GeS2 (Fdd2), sulfur monovacancy (V_S) by ML-r2SCAN+rVV10 with HSE06 band edges (remark: further charges may be stable) => E(0/1-) - E_VBM 2.5 eV
Sr2La7Fe6 (Pmn21) by ML-r2SCAN meta-GGA => E_f 0.2 eV atom⁻¹
amorphous Te0.57As0.26Ge0.17 by ML-r2SCAN with HSE06's shift (remark: a learned potential made the glass; this method failed a lab check) => predicted band gap energy by the Tauc method 0.7 eV
K6Na3GaSb4 (P63/mmc), magnesium incorporated on the sodium sublattice (Mg_Na), defect formation energy minimized over growth conditions by ML-r2SCAN+rVV10 with HSE06 band edges (remark: further charges may be stable) => defect formation energy with E_F halfway between the VBM and CBM 0.4 eV
Ta2Zn (Fddd) by ML-r2SCAN meta-GGA => intrinsic resistivity at 300 K 42 μΩ·cm
RuPt2 (Immm) by ML-r2SCAN meta-GGA => predicted E_gap 0.0 eV
Fe3Ge on SiGe(110) by ML-r2SCAN with HSE06 band edges (remark: this method failed a lab check) => Schottky barrier to the conduction band 0.6 eV
Li7AlZn7F24 (P63mc), single Li ↔ Zn site swap, charge: 0 by ML-r2SCAN meta-GGA => formation energy of a close antisite pair 0.4 eV
CaNa2(CO3)2 (P-3) by ML-r2SCAN and r2SCAN+rVV10 => static ε_r 6.4
amorphous As26Se59Te15 by ML-r2SCAN+D3 (remark: a learned potential made the glass) => formation energy per atom (ΔE_f) 0.0 eV atom⁻¹
In0.25Ga0.75Sb/In0.875Ga0.125P on GaSb(001) by ML-HSE06 with spin–orbit coupling (remark: this method failed a lab check) => VBM of the first layer relative to the second layer 0.8 eV
tetragonal TaP(101)/tetragonal AlInAs2(100) [zincblende (110)] interface by ML-r2SCAN+rVV10 (remark: this method failed a lab check) => interface separation energy 1.8 J m⁻²
amorphous carbon-hydrogen (93 at.% C and 7 at.% H, ρ = 2.391 g/cm³) by ML-r2SCAN+rVV10 (remark: a learned potential made the glass) => Young's modulus of elasticity 320 GPa
Ca5ZrTi4 (I4mm) by ML-r2SCAN meta-GGA => K_0 31 GPa
single-layer SnSe2 contacted by NbN(100) by ML-r2SCAN+rVV10 with HSE06 band edges (remark: this method failed a lab check) => Schottky barrier to the conduction band 0.0 eV
amorphous Co0.95Sc0.05 by ML-r2SCAN meta-GGA (remark: a learned potential made the glass; the modulus is about 15% above a fully relaxed glass's) => Young's modulus of elasticity 150 GPa
Y3HoSe3S2O (112) (C2/m), from the bulk band edges by ML-r2SCAN meta-GGA (remark: 4f levels left out) => valence band maximum below the vacuum level 5.7 eV
monolayer MoSSe (S side down) on ZrC(100) by ML-r2SCAN+rVV10 => rigid work of separation 0.6 J m⁻²
In0.5625Al0.25Ga0.1875As/Al0.875Ga0.125As0.6875Sb0.3125 on InP(001) by ML-HSE06 with spin–orbit coupling (remark: this method failed a lab check) => VBM of the first layer relative to the second layer -0.1 eV
U3Ti3AlSb2 (10-3) (P21/m) by ML-r2SCAN meta-GGA => specific surface energy 1.3 J m⁻²
β-Y0.25Al1.75O3–β-Al1.25In0.5Ga0.25O3 heterointerface on a (−201) β-Al0.5Ga1.5O3 substrate by an ML model of a dielectric-dependent hybrid with spin–orbit coupling (remark: this method failed a lab check) => VBM of the first layer relative to the second layer -0.5 eV
amorphous Al0.58Si0.32B0.1O1.66 by ML-r2SCAN+rVV10 (remark: a learned potential made the glass) => density 2.7 g/cc
Sc3CrSb3C5 (Immm) by ML-r2SCAN+rVV10 => E_f -0.4 eV atom⁻¹
Sn6PdS11 (100) (Pnn2), from the bulk band edges by ML-r2SCAN+rVV10 => valence band maximum below the vacuum level 5.7 eV